crystal  space group  functional  result
Sc6IrO12  R-3, No. 148  ML-HSE06  electronic permittivity 5.2
Ba2NpAmO6  Fm-3m  ML-r2SCAN  electronic permittivity by r2SCAN 5.2
Al2SnSe4  Cccm, No. 66  ML-HSE06  electronic permittivity 7.9
Na2ZnGeO4  Pc, No. 7  ML-r2SCAN  electronic permittivity by r2SCAN 2.9
SnWF5  C2/c, No. 15  ML-HSE06  electronic permittivity 2.8
ZrFe2CuF12  P-1, No. 2  ML-r2SCAN+U and HSE06  electronic permittivity 2.3
Li2GeN2  P2_1/c, No. 14  ML-r2SCANh  electronic permittivity 4.3
Y7Nb3O18  P1, No. 1  ML-HSE06  electronic permittivity 4.2
Ba2CaPd3O6  Fmmm, No. 69  ML-HSE06  electronic permittivity 4.7
Cs2TlYCl6  P21/c  ML-r2SCAN and r2SCAN+rVV10  electronic permittivity 2.9
FeTa2S6  Cm, No. 8  ML-r2SCAN and r2SCAN+rVV10  electronic permittivity 11
Y2Zr24O51  Pmm2, No. 25  ML-r2SCAN  electronic permittivity 5.0
CoAlF6  P-1, No. 2  ML-HSE06  electronic permittivity 2.4
iron(III) metaphosphate  P-1, No. 2  ML-r2SCAN+U and HSE06  electronic permittivity 2.7
Hg3O2Cl2  I2_13, No. 199  ML-HSE06  electronic permittivity 4.4
kesterite Na2ZnSnS4  -  ML-r2SCAN  electronic permittivity 4.3